Neural-network predictions (not first-principles results):

With ML-DFT-r2SCAN, we obtain for double perovskite TaCrCa2O6 a strongest infrared line's intensity of 1522 km/mol. Calculations on La2ZrZnSeO8 [P-1] with ML-DFT-r2SCAN yield a strongest infrared line's intensity of 1474 km/mol.